Estimated by a model fitted to DFT

When Pm-3m LaPd3(100) on Fm-3m LiF(100) is calculated with ML-estimated r2SCAN+rVV10 (remark: this method failed a lab check: work of separation), the work of separation is 0.5 J m⁻².
We ran ML-estimated r2SCAN+rVV10 on an orthorhombic CaCl2(010)/antiperovskite Sr3BiN(110) junction and found that its work of separation is 0.4 J m⁻².
We ran ML-estimated r2SCAN+rVV10 on Ca(111) bonded to InTaO4(−111) (remark: this method failed a lab check: a work of adhesion's change between two substrates) and found that its work of separation is 3 J m⁻².
We ran ML-estimated r2SCAN+rVV10 on a cubic Nb3Sn(111)/A-type Nd2O3(0001) junction (remark: this method failed a lab check: work of separation) and found that its work of separation is 1.9 J m⁻².
When a L12 VIr3(111)/cubic SiC2N4(111) junction is calculated with ML-estimated r2SCAN+rVV10 (remark: this method failed a lab check: work of separation), the work of separation is 1.6 J m⁻².
When P-6m2 WC(10-10) on C2/m Ga4GeO8(001) is calculated with ML-estimated r2SCAN+rVV10 (remark: this method failed a lab check: work of separation), the work of separation is 1.3 J m⁻².
We ran ML-estimated r2SCAN+rVV10 on a C15 HfMo2(110)/cubic ZrB12(100) junction and found that its work of separation is 5.3 J m⁻².
We ran ML-estimated r2SCAN+rVV10 on a γ-AgI(110)/cubic ScNiBi(100) junction and found that its work of separation is 1 J m⁻².
When Cr(110) bonded to Mo-ended SrMoO3(001) is calculated with ML-estimated r2SCAN+rVV10 (remark: this method has passed no lab check, and failed one on pairs that react), the work of separation is 2.9 J m⁻².
We ran ML-estimated r2SCAN+rVV10 on a β-W(100)/hexagonal Co(10-11) junction and found that its work of separation is 5 J m⁻².
We ran ML-estimated r2SCAN+rVV10 on Im-3m Ta(110) on I41/a BaWO4(101) (remark: this method failed a lab check: work of separation) and found that its work of separation is 0.8 J m⁻².
We ran ML-estimated r2SCAN+rVV10 on a cubic VN(100)/orthorhombic LaOS(201) junction (remark: this method failed a lab check: work of separation) and found that its work of separation is 1 J m⁻².